1L-WS₂ supported on ZrSiSe
functional: ML-r2SCAN+rVV10 with HSE06 band edges
remark: this method failed a lab check
φBn: 1.16 eV

monolayer ZrSe2 on Sb(01-12)
functional: ML-r2SCAN+rVV10 with HSE06 band edges
remark: this method failed a lab check
φBn: 0.23 eV

1L-WSi₂N₄ supported on HfN(100)
functional: ML-r2SCAN+rVV10 with HSE06 band edges
remark: this method failed a lab check
φBn: -0.02 eV

1L-WS₂ supported on Sb(011̄2)
functional: ML-r2SCAN+rVV10 with HSE06 band edges
remark: this method failed a lab check
φBn: 0.52 eV

1L-HfS₂ supported on Mg(0001)
functional: ML-r2SCAN+rVV10 with HSE06 band edges
remark: this method failed a lab check
φBn: 0.26 eV

1L-Bi₂Te₃ supported on Cr(110)
functional: ML-r2SCAN+rVV10 with HSE06 band edges
remark: this method failed a lab check
φBn: -0.68 eV

1L-PtSe₂ supported on WSi₂(110)
functional: ML-r2SCAN+rVV10 with HSE06 band edges
remark: this method failed a lab check
φBn: 0.91 eV

1L-SnSe₂ supported on Ag(100)
functional: ML-r2SCAN+rVV10 with HSE06 band edges
remark: this method failed a lab check
φBn: 0.01 eV

1L-PtS₂ supported on As(0001)
functional: ML-r2SCAN+rVV10 with HSE06 band edges
remark: this method failed a lab check
φBn: 0.43 eV

1L-SnSe supported on Ta₂Se
functional: ML-r2SCAN+rVV10 with HSE06 band edges
remark: this method failed a lab check
φBn: 0.63 eV

1L-WSi₂N₄ supported on Co(101̄0)
functional: ML-r2SCAN+rVV10 with HSE06 band edges
remark: this method failed a lab check
φBn: 0.54 eV

1L-ZrNCl supported on NbSe₂
functional: ML-r2SCAN+rVV10 with HSE06 band edges
remark: this method failed a lab check
φBn: 1.13 eV

1L-HfS₂ supported on As(011̄2)
functional: ML-r2SCAN+rVV10 with HSE06 band edges
remark: this method failed a lab check
φBn: 0.25 eV

monolayer α-In2Se3 (octahedral In down) on NbSe2
functional: ML-r2SCAN+rVV10 with HSE06 band edges
remark: this method failed a lab check
φBn: 0.34 eV

1L-ZrS₃ supported on Bi(0001)
functional: ML-r2SCAN+rVV10 with HSE06 band edges
remark: this method failed a lab check
φBn: 0.10 eV

1L-WSi₂N₄ supported on Td-MoTe₂
functional: ML-r2SCAN+rVV10 with HSE06 band edges
remark: this method failed a lab check
φBn: 1.68 eV

1L-h-BN supported on TiN(100)
functional: ML-r2SCAN+rVV10 with HSE06 band edges
remark: this method failed a lab check
φBn: 1.30 eV

monolayer SnS on Ir(110)
functional: ML-r2SCAN+rVV10 with HSE06 band edges
remark: this method failed a lab check
φBn: 0.72 eV

1L-PtS₂ supported on Sb(0001)
functional: ML-r2SCAN+rVV10 with HSE06 band edges
remark: this method failed a lab check
φBn: 0.45 eV

1L-BiOI supported on NiAl(110)
functional: ML-r2SCAN+rVV10 with HSE06 band edges
remark: this method failed a lab check
φBn: -0.17 eV

1L-MoSe₂ supported on Ni(111)
functional: ML-r2SCAN+rVV10 with HSE06 band edges
remark: this method failed a lab check
φBn: 0.82 eV

1L-PtSe₂ supported on Pd(100)
functional: ML-r2SCAN+rVV10 with HSE06 band edges
remark: this method failed a lab check
φBn: 1.12 eV

1L-Bi₂Te₃ supported on TaS₂
functional: ML-r2SCAN+rVV10 with HSE06 band edges
remark: this method failed a lab check
φBn: 0.51 eV

monolayer SnS on NbN(100)
functional: ML-r2SCAN+rVV10 with HSE06 band edges
remark: this method failed a lab check
φBn: 0.53 eV

1L-WSi₂N₄ supported on NbSe₂
functional: ML-r2SCAN+rVV10 with HSE06 band edges
remark: this method failed a lab check
φBn: 2.36 eV

1L-GeS supported on Pd(110)
functional: ML-r2SCAN+rVV10 with HSE06 band edges
remark: this method failed a lab check
φBn: 1.14 eV

1L-phosphorene supported on Cu(110)
functional: ML-r2SCAN+rVV10 with HSE06 band edges
remark: this method failed a lab check
φBn: 0.44 eV

1L-ZrS₃ supported on ZrSiSe
functional: ML-r2SCAN+rVV10 with HSE06 band edges
remark: this method failed a lab check
φBn: 0.29 eV

monolayer MoSSe (Se side down) on Cu3Au(111)
functional: ML-r2SCAN+rVV10 with HSE06 band edges
remark: this method failed a lab check
φBn: 0.76 eV

1L-α-In₂Se₃ (tetrahedral In down) supported on VS₂
functional: ML-r2SCAN+rVV10 with HSE06 band edges
remark: this method failed a lab check
φBn: 1.28 eV

1L-HfSe₂ supported on RuAl(110)
functional: ML-r2SCAN+rVV10 with HSE06 band edges
remark: this method failed a lab check
φBn: 0.29 eV